1. NbNi3 on AlP(110): ML-r2SCAN interface energy 0.89 J/m²
2. Au3Ca electrode on amorphous HfO2: ML-r2SCAN (remark: a learned potential made the glass; this method failed a lab check) effective work function 3.68 eV
3. a-In–Sb–Se (13 at.% In, 19 at.% Sb and 68 at.% Se): ML-r2SCAN with HSE06's shift (remark: a learned potential made the glass; this method failed a lab check) predicted Tauc gap 1.26 eV
4. Ca1 Ni2 O4(1-10) slab [P-1, no. 2], from the bulk band edges: ML-r2SCAN+U ionization potential 5.02 eV
5. Zn0.0625Cd0.3125Mg0.625S/In0.5625Al0.4375As on InP(110): ML-HSE06 + spin-orbit coupling (remark: this method failed a lab check) electron barrier from the first layer into the second -0.08 eV
6. 4H-SiC channel with an amorphous Ta0.8Mg0.2O1.89N0.21 dielectric: ML-r2SCAN with hybrid band edges (remark: a learned potential made the glass; this method failed a lab check) electron barrier 0.18 eV
7. Br10 Cs2 La1 Rb1 Sr1 Zn1(001) slab [P-1, no. 2]: an ML model of the study of adsorption in HSE06 (starting from r2SCAN's structures) adsorption energy of H by HSE06 1.64 eV
8. ZnSe(110) on top of LiO(10-12): ML-r2SCAN+rVV10 with HSE06 band edges valence offset (film less substrate) 1.09 eV
9. double-layer LuSe2O5(OH): ML-r2SCAN+rVV10 (remark: this method failed a lab check) work of separation 0.318 J/m²
10. Bi1 La3 Ru1 [Pnma, no. 62]: ML-r2SCAN+rVV10 shear modulus 20.4 GPa
11. Ba1 Cl1 O2 Sb1 [Cmcm, no. 63]: ML-r2SCAN electronic permittivity by r2SCAN 3.77
12. Ca1 Mn1 Te1 [F-43m, no. 216]: ML-r2SCAN bulk modulus 41.1 GPa
13. Ac1 Br18 Ce2 La2 Sb1 [P-1, no. 2]: ML-r2SCAN+U+rVV10 (remark: without LO-TO splitting) highest zone-center phonon frequency 198 cm⁻¹
14. Al1 In2 P3(001) slab [I-4m2, no. 119]: ML-r2SCAN surface energy 1.03 J/m²
15. Al1 Cu2 Hf1 S2 [C2/m, no. 12]: ML-HSE06 predicted band gap 0.00 eV
16. C1 Cd1 F1 K1 O3 [P-6c2, no. 188]: ML-HSE06 predicted band gap 4.93 eV
17. In2 O5 Sr2(010) slab [P2_1/c, no. 14]: ML-r2SCAN+U surface energy 1.10 J/m²
18. Ge1 Pd2 Sc1 [Ibam, no. 72], neutral Ge-site vacancy, in the germanium-rich limit: ML-r2SCAN formation energy 1.98 eV
19. MgTi2O5 [P-1]: ML-r2SCAN+U and HSE06 static dielectric constant 23.4
20. a-Si-Al-O-N (cation ratio Si:Al = 88:12, N/(N+O) = 0.6): ML-r2SCAN with HSE06's shift (remark: a learned potential made the glass; this method failed a lab check) predicted Tauc gap 5.03 eV
21. Fe3Ir electrode on amorphous HfO2: ML-r2SCAN (remark: a learned potential made the glass; this method failed a lab check) effective work function 4.34 eV
22. KInIrO6 [C2/m]: ML-r2SCAN bulk modulus 46.5 GPa
23. Ba7 Ca1 F32 Ni8 [P1, no. 1]: ML-r2SCAN+U shear modulus 28.5 GPa
24. Cs3CaCd2Br9 [P-3m1]: ML-r2SCAN+rVV10 mean electron effective mass 0.30 electron masses
25. Ba1 Co1 La1 O6 Ru1 [P2_1, no. 4]: ML-r2SCAN+U mean electron effective mass 6.9 electron masses
26. ZnxMg1−xSe (x = 0.8125)/InAs1−xPx (x = 0.4375) heterojunction, (001) orientation, at the in-plane lattice constant of GaAs: ML-HSE06 + spin-orbit coupling (remark: this method failed a lab check) electron barrier from the first layer into the second -0.58 eV
27. Sr0.5Pb0.5Zr0.25Ti0.75O3/NaTaO3 heterojunction, (001) orientation, at the in-plane lattice constant of NaTaO3: an ML model of a dielectric-dependent hybrid + spin-orbit coupling (remark: this method failed a lab check) hole barrier from the first layer into the second 1.52 eV
28. Co1 O7 Sr3 Ta1 [C2/m, no. 12]: ML-r2SCAN+U formation energy -2.93 eV per atom
29. Ga2Si [P63/mmc]: ML-r2SCAN predicted band gap 0.00 eV
30. Al1 Cr3 S8 Zn2 [P-3m1, no. 164], Al-site vacancy: ML-HSE06 (remark: further charges may be stable) transition level above valence band (0/-1) 0.71 eV
31. Ca1 In2 Se4(0001) slab [R-3m, no. 166]: ML-r2SCAN+rVV10 ionization potential 5.46 eV
32. Sc2GaN3 [P-3m1], neutral Sc vacancy, Sc-rich: ML-r2SCAN formation energy 8.66 eV